Properties predicted by machine learning for known or invented materials.

[ML-r²SCAN] LiNbTeO6 in P-42_1m (remark: without LO-TO splitting): highest zone-center phonon frequency = 880 cm-1
[ML-r²SCAN] CdSnGeAsP in P1 (remark: without LO-TO splitting): highest zone-center phonon frequency = 330 cm-1
[ML-r²SCAN] Mn3SrSb in R-3m, (01-15) surface: surface energy = 0.76 J/m2
[ML-r²SCAN] La2ZrTaGa6B2Rh6 in P4mm: formation energy = -0.75 eV/atom
[ML-r²SCAN+rVV10] amorphous As24Te26Se50 (remark: a learned potential made the glass): Young's modulus = 15.7 GPa
[ML-HSE06 + SOC] In0.375Ga0.625As0.5625P0.4375/Al0.5Ga0.5As0.9375P0.0625 heterostructure on a (001) GaAs substrate (remark: this method failed a lab check): electron barrier from the first layer into the second = 0.43 eV
[ML-r²SCAN] Li2InAgBSbS6 in C2/m, evaluated at temperature T = 300 K: isotopically pure lattice thermal conductivity = 0.78 W/(m K)
[ML-DD-RSH-CAM] CdZnSe2 in Cm, Ag on Cd's site (remark: further charges may be stable): transition level above valence band (+1/0) = 0.18 eV